Neural-network predictions for materials that may not exist.

| Formula | Space group | Case | Method | Remark | Result |
|---|---|---|---|---|---|
| Al6Mg2CaO12 | P-6 | - | ML-r²SCANh | - | static dielectric constant κ 13.7 |
| Y3Ge3Te3P3Se13 | I4/m | - | ML-hybrid DFT (HSE06) | - | high-frequency dielectric constant ε_∞ 8.6 |
| Pb4PdHf2Ca2O12 | P2_12_12_1 | Hf vacancy defect (Vac_Hf), optimal growth conditions for forming the defect | ML-r²SCAN with HSE06 band edges | further charges may be stable | formation energy for E_F in the middle of the band gap 1.35 eV |
| Na3MoO4Cl | P4/nmm | - | ML-DFT (r2SCAN) | - | direction-averaged phonon thermal conductivity of the isotopically pure crystal at room temperature from the Boltzmann transport equation with r2SCAN 1.24 W/(m·K) |
| Ti3InS6 | P-31m | Ti/In site exchange, charge: 0 | ML-DFT (r2SCAN) | - | antisite pair formation energy (nearby sites) 1.98 eV |
| GeCuO3 | I4/m | (110) surface | ML-DFT (r2SCAN) | - | E_vac − E_VBM 6.96 eV |
| monolayer PtSe2/RuAl (110) interface | - | - | ML-r²SCAN+rVV10 with HSE06 band edges | this method failed a lab check | barrier height Φ_Bn 1.11 eV |
| RbMnYBr6 | P-31c | - | ML-hybrid DFT (HSE06) | - | estimated band gap 4.91 eV |
| V2Rh5Pt | P-1 | (221) surface | ML-DFT (r2SCAN) | - | electron work function 4.94 eV |
| Al2Sr2O5 | P2_1/c | (001) surface plane | ML-DFT (r2SCAN) | - | E_vac − E_VBM 5.07 eV |
| ScAgSe2 | I-42d | (110) surface plane | ML-RPBE | - | nitrogen adsorption energy calculated with the RPBE functional 1.51 eV |
| In4Au | Ccce | - | ML-DFT (r2SCAN) | - | estimated band gap 0.00 eV |